Surrogate-model predictions

ML-predicted HSE06 gives Si at a site normally held by N in the first coordination shell of Mn at an interstitial site in wurtzite AlN a binding energy when E_F lies at the conduction band's bottom of 0.61 eV. ML-predicted HSE06 gives a single Fe interstitial and a vacancy on the O sublattice on neighbouring sites in baddeleyite-type HfO2 a reaction energy gain for v_O(+2) + Fe_i(+2) → v_O–Fe_i(+4) of -0.33 eV. estimated HSE06 gives the +3 state of C-site Y with an adjacent C vacancy in SiC (F-43m) (3C) a migration barrier of 5.88 eV. ML-HSE06 gives Cd substituting for Zr directly beside an interstitial Mn atom in monoclinic ZrO2 a binding energy of the pair in charge state -3 of 0.05 eV. ML-estimated HSE06 predicts that a F_N substitution next to a B vacancy in cubic BN has a binding energy in the neutral charge state of 7.46 eV. ML-predicted HSE06 predicts that the B_Hf substitutional defect in the first coordination shell of In substituting for Hf in HfZrO4 (Pc) (an ordered alloy) has a Fermi-level-dependent binding energy at the conduction band's bottom of -0.07 eV. ML-HSE06 gives the Mo-on-In substitution and interstitial H on neighbouring sites in bixbyite In2O3 (remark: shallow levels aren't counted) a +2/+1 thermodynamic level (from VBM) of 2.59 eV. ML-estimated HSE gives a vanadium interstitial adjacent to substitutional Sb in Si (remark: shallow levels aren't counted) a donor ionization energy (+/0) of 0.19 eV. ML-predicted HSE06 gives Ge migration by the interstitial mechanism in HfSiO4 (I41/amd) (zircon-type, charge -2) a rate-limiting migration barrier of 0.83 eV. ML-HSE06 predicts that Mn on La's site next to interstitial H in hexagonal La2O3 (P-3m1) has a binding energy associated with Mn_La(-3) + H_i(-1) → Mn_La–H_i(-4) of -0.13 eV. surrogate HSE06 predicts that the V_Si defect in the first coordination shell of a single K interstitial in α-quartz SiO2 has a binding energy (positive if they attract) (v_Si(-4) + K_i(+1) → v_Si–K_i(-3)) of 5.21 eV. ML-predicted HSE06 gives one Li atom in place of a host Al atom immediately neighbouring interstitial F in alpha-Al2O3 (remark: shallow levels aren't counted) a ε(+2/+1) − E_V of 0.41 eV.